Machine-learning estimates, not calculations

Formula & Symmetry & System & Functional & Result \\
\hline
bixbyite In2O3 & - & missing O atom beside Zn substituting for In & estimated HSE06 & energy gain upon Zn_In(0) + v_O(+2) → Zn_In–v_O(+2) 0.85 eV \\
bulk 2H-WSe2 & - & complex of Ta on the W sublattice and one Be atom in an interstitial position at nearest-neighbour separation & estimated HSE06 & binding energy for Ta_W(-1) + Be_i(+2) → Ta_W–Be_i(+1) 1.01 eV \\
4H-SiC & - & nearest-neighbour pair of the Al_Si substitutional defect and a single Cr interstitial & ML-estimated HSE06 & E_B (neutral) 3.14 eV \\
wurtzite BeO & P63mc & nearest-neighbour configuration of an interstitial Cr atom and the Ni_i defect & ML-estimated HSE06 & energy released by the reaction Cr_i(+1) + Ni_i(0) → Cr_i–Ni_i(+1) 0.88 eV \\
monoclinic HfO2 & P21/c & O_Hf-Y_Hf pair & surrogate HSE06 & binding energy of the neutral pair 1.68 eV \\
wurtzite ZnO & P63mc & single H interstitial paired with the Ca_Zn substitutional defect at nearest-neighbour distance & surrogate HSE06 & binding energy (positive if they attract) (Ca_Zn(0) + H_i(+1) → Ca_Zn–H_i(+1)) 0.23 eV \\
monoclinic ZrO2 & - & complex of one Ag atom in place of a host Zr atom and one Ta atom in place of a host Zr atom at nearest-neighbour separation & ML-estimated HSE06 & binding energy for Ag_Zr(-2) + Ta_Zr(+1) → Ag_Zr–Ta_Zr(-1) 0.56 eV \\
wurtzite GaN & - & N vacancy next to interstitial Be & ML-predicted HSE06 & binding energy for E_F pinned at the valence band's top -1.34 eV \\
silicon & - & Cu_i-Li_i complex & estimated HSE06 & binding energy (positive if they attract) (Fermi level at the valence band's top) -0.23 eV \\
theta-Al2O3 & C2/m & F_i defect and the Sb_Al substitutional defect side by side & ML-estimated HSE06 & neutral-state association energy 3.24 eV \\
zinc-blende InP & F-43m & Sn on the In sublattice and a single N atom replacing P side by side & estimated HSE06 & energy lowering upon pairing, N_P(0) + Sn_In(+1) → N_P–Sn_In(+1) -0.08 eV \\
α-quartz SiO2 & - & first-neighbour pair formed by substitutional Y on the Si site and the C_Si substitutional defect & ML-estimated HSE06 & defect-pair binding energy for C_Si(0) + Y_Si(+1) → C_Si–Y_Si(+1) 1.72 eV \\
HfZrO4 & Pc & Ta on Zr's site next to interstitial N, an ordered alloy & ML-estimated HSE06 & binding energy (positive if they attract) (Ta_Zr(+1) + N_i(+1) → Ta_Zr–N_i(+2)) 0 eV \\
anatase TiO2 & I41/amd & nearest-neighbour configuration of an empty Ti lattice site and substitutional In on the Ti site & ML-HSE06 & neutral binding energy 0.55 eV \\
h-BN & - & single B atom replacing N in the first coordination shell of Fe at an interstitial site & estimated HSE06 & binding energy at E_F = the conduction band's bottom 1.71 eV \\
rock-salt MgO & - & O occupying one Mg site paired with a single Mn atom replacing Mg at nearest-neighbour distance & ML-estimated HSE06 & neutral-state association energy 1.04 eV \\